Surrogate-model predictions for known or invented materials (not first-principles results):

| Compound | Symmetry | System | Method | Remark | Result |
|---|---|---|---|---|---|
| DyCoO3 | P-1 | - | ML-r2SCAN meta-GGA | 4f levels left out | estimated band gap E_g 0.7 eV |
| monoclinic WMoS8 | Pc | Si_Mo | ML-HSE06 hybrid DFT | further charges may be stable | (0/-1) thermodynamic transition level above the valence band edge 1.1 eV |
| orthorhombic Cs2Sn3S4(001) | Ibam | - | ML-r2SCAN meta-GGA | - | ionization potential (IP) 3.7 eV |
| orthorhombic Sc5Pd9(100) | Pmma | - | ML-r2SCAN meta-GGA | - | WF 4.0 eV |
| Cmcm Ca3VN3(010) on Pm-3m ZrRh3(100) | - | - | ML-r2SCAN+rVV10 | this method failed a lab check | interfacial work of separation 2.3 J/m^2 |
| orthorhombic Ge2Te(120) | Pnma | - | ML-r2SCAN meta-GGA | - | E_surf 0.3 J/m^2 |
| Zn4Sn5Sb6S | F-43m | - | ML-r2SCAN+rVV10 | - | B_0 49 GPa |
| trigonal CaRhTeO6 | P312 | Mn_Rh | ML-r2SCAN with HSE06 band edges | further charges may be stable | (0/-1) thermodynamic transition level above the valence band edge 1.9 eV |
| orthorhombic La2IrIn(015) | Amm2 | - | ML-r2SCAN meta-GGA | - | E_surf 0.8 J/m^2 |
| orthorhombic RuClF2 | Ama2 | - | ML-HSEsol | without LO-TO splitting | highest Γ-point phonon frequency 572 cm-1 |
| triclinic Y4Sb3Te2As2P | P1 | - | ML-HSE06 hybrid DFT | - | estimated band gap E_g 0.0 eV |
| tetragonal Zn2SnSiP4 | I-4 | Al_Zn | ML-r2SCAN with HSE06 band edges | further charges may be stable | (+1/0) thermodynamic transition level above the valence band edge 1.9 eV |
| monoclinic K3SnTe3(001) | C2/m | - | ML-r2SCAN+rVV10 | - | E_surf 0.3 J/m^2 |
| Ca4SbNSe | I4mm | (100) surface, from the bulk band edges | ML-HSE06 hybrid DFT | - | ionization potential (IP) 3.5 eV |
| amorphous Ge42As19S30Se9 | - | - | ML-r2SCAN+rVV10 | a learned potential made the glass | formation energy per atom -0.1 eV atom⁻¹ |
| orthorhombic Au2GaAl6 | Immm | Al–Au antisite pair, charge: 0 | ML-r2SCAN meta-GGA | - | formation energy of a pair of neighbouring anti-site defects 1.3 eV |
| Sr₂ScGaS₅ | Cmc2₁ | sodium substituting for scandium, under the most favorable growth conditions for the defect | ML-r2SCAN with HSE06 band edges | further charges may be stable | defect formation energy at mid-gap 0.7 eV |
| ZnAl6Si2 | C2/m | - | ML-r2SCAN meta-GGA | - | Drude plasma frequency calculated with r2SCAN 9.4 eV |
| monoclinic Sr3Mg2Cu5Ni2 | C2/m | - | ML-r2SCAN meta-GGA | - | B_0 50 GPa |
| Ba2As | C2/m | - | ML-r2SCAN+rVV10 | - | plasma energy ħω_p 1.0 eV |
| hexagonal Hf5Sc35Co8Bi16(10-10) | P-62c | - | ML-RPBE | - | E_ads of CO (RPBE) -2.2 eV |
| Ba2Sn3O8 | C2/m | La on Ba's site | ML-HSE06 hybrid DFT | further charges may be stable | (+1/0) thermodynamic transition level above the valence band edge 3.9 eV |
| cubic Cs24PaPO14 | I-43m | - | ML-r2SCAN+rVV10 | - | shear modulus 6 GPa |
| tetragonal Cu2InAlS4 | I-42m | Fe_Cu | ML-DD-RSH-CAM | further charges may be stable | (+1/0) thermodynamic transition level above the valence band edge 2.3 eV |
| ScSi/c-BN(110) metal-semiconductor junction | - | - | ML-r2SCAN with HSE06 band edges | this method failed a lab check | electron Schottky barrier 2.9 eV |
| Fe4SiSb | P4/mmm | - | ML-r2SCAN meta-GGA | - | intrinsic resistivity at 300 K 45 micro-ohm cm |
| glassy silicon-nitrogen (33 at.% Si and 67 at.% N, 2.854 g/cc) | - | - | ML-r2SCAN meta-GGA | a learned potential made the glass | static k value 8 |
| interface between Bi(0001) and B-type pentoxide-structured Ta2O5(110) | - | - | ML-r2SCAN+rVV10 with HSE06 band edges | - | electron Schottky barrier 2.1 eV |
| glassy Zn0.47W0.3Al0.13In0.1Ox | - | - | ML-r2SCAN+rVV10 | a learned potential made the glass | Young modulus 67 GPa |
| 1:2 ordered perovskite barium magnesium niobate | - | Al_Mg, at the chemical potential limit most favorable to the defect | ML-r2SCAN with HSE06 band edges | further charges may be stable | defect formation energy at mid-gap -1.4 eV |
| rhombohedral LuY(CO3)2 | R-3 | - | ML-r2SCAN0 | - | static ε_r 10 |
| trigonal AmPa2O6(0001) | P-3m1 | - | ML-r2SCAN+rVV10 | - | E_surf 1.2 J/m^2 |